Machine-learned estimates follow: all values approximate what the named method would give, and none is a calculation or measurement. Some random noise has been added.

Estimated binding energy for neutral pair from neutral constituents (> 0 is attractive) for a Li_Ce-Mn_i pair in fluorite ceric oxide (ML-predicted HSE06): about 4.9 eV.
Method: ML-predicted HSE06; property: Eb for neutral pair from neutral constituents (isolated defects minus complex); structure: a Hf(i)-Ta(Ce) pair in fluorite cerium(IV) oxide; value: 1.7 eV.
According to ML-predicted HSE06, the pair binding energy (neutral defects, positive = bound) for a complex of a N atom occupying a C lattice site and a S atom occupying a C lattice site in 4H-silicon carbide (P63mc) equals about 1.9 eV.
Property: E_b for neutral defects (energy cost of separating the pair); system: Br on O's site next to interstitial Co in hexagonal La2O3 (P-3m1); ML-predicted HSE06 value: 0.2 eV.
ML-predicted HSE06 predicts the binding energy (positive if they attract) (between neutral defects) for the gold–nickel complex (Au_i–Ni_Si) in 4H-SiC to be 3.5 eV.
Next is the Sn–Ni complex ($\mathrm{Sn_{Hf}}$–$\mathrm{Ni_{i}}$) in monoclinic HfO$_2$, where ML-predicted HSE06 puts the binding energy (positive if they attract) (between neutral defects) at 0.71 eV.
The ML-predicted HSE06 number for the binding energy of the complex (> 0 is attractive) for neutral defects of interstitial B next to interstitial Na in beta-Si3N4 (P63/m) is 1.5 eV.
The ML-predicted HSE06 result for the E_bind for neutral defects (positive = bound) of the complex formed by a Bi-for-O substitution and an Ag-for-Si substitution in alpha-quartz SiO2 (P3221, no. 154) is 6.6 eV.
This section concerns the 1NN complex of a single Te atom replacing S with the Na adatom in ML MoS2, whose neutral complex binding energy in ML-predicted HSE06 is about 0.30 eV.
ML-predicted HSE06 binding energy (neutral pair from neutral constituents, positive = bound) for a Mn substitutional on Zn neighboring a Be substitutional on Zn in zinc oxide (ZnO): 1.0 eV.
When Mn at an interstitial site neighboring a P atom occupying a Zn lattice site in ZnTe is treated with ML-predicted HSE06, the binding energy (positive if they attract) (between neutral defects) is 2.4 eV.
Modelling the Ba(Ge)–P(O) pair in α-quartz GeO₂ (P3₁21, #152) with ML-predicted HSE06, one finds that the pairing energy for neutral defects (> 0 is attractive) is 2.1 eV.
The ML-predicted HSE06 binding energy (separated minus paired, all defects neutral) for O occupying one S site adjacent to O on the S sublattice in ML MoS2 is 0.50 eV.
The value we adopt for the ML-predicted HSE06 E_bind (energy cost of separating the pair) for neutral pair from neutral constituents of a defect pair of the Pt interstitial and the vanadium interstitial in alpha-quartz silica is 1.7 eV.
Method: ML-predicted HSE06; property: defect binding energy (pair and separate parts all uncharged, positive means bound); structure: substitutional As on the Se site with Be occupying one W site as its nearest neighbour in ML WSe2; value: about 1.1 eV.
